Estimated by a model fitted to DFT

Formula, Functional, Remark, Result
InSbS3(001) on SrSi6N8(010), estimated r2SCAN+rVV10, -, work of separation per unit area 0.86 J m⁻²
LaH2(111) on AuSn(10-10), estimated r2SCAN+rVV10, -, work of separation per unit area 1.52 J m⁻²
Zr5Te6(10-10) on PtGe(011), estimated r2SCAN+rVV10, -, work of separation per unit area 1.15 J m⁻²
HfN(100) on Ba2ZnO3(001), estimated r2SCAN+rVV10, this method failed a lab check: work of separation, work of separation per unit area 1.62 J m⁻²
Ir3Si4(100) on ZrSiSe(001), estimated r2SCAN+rVV10, -, work of separation per unit area 0.86 J m⁻²
YB4(110) on Hf(10-10), estimated r2SCAN+rVV10, -, work of separation per unit area 4.28 J m⁻²
rutile-structured TiO2(100) with a Zr(0001) overlayer, estimated r2SCAN+rVV10, this method failed a lab check: a work of adhesion's change between two substrates, interface separation energy 2.78 J m⁻²
Sr2SnS4(010) on Cs2ZrCl6(110), estimated r2SCAN+rVV10, -, work of separation per unit area 0.26 J m⁻²
GaSb(111)A on Ca2AsI(0001), estimated r2SCAN+rVV10, -, work of separation per unit area 0.5 J m⁻²
Im-3m Na(100) on P41212 Ti5Si4(001), estimated r2SCAN+rVV10, -, work of separation per unit area 1.23 J m⁻²
I4/mmm TiAl3(001) on Pnma ThSe2(001), estimated r2SCAN+rVV10, this method failed a lab check: work of separation, work of separation per unit area 1.69 J m⁻²
Po(100) on SrSn(010), estimated r2SCAN+rVV10, -, work of separation per unit area 1.01 J m⁻²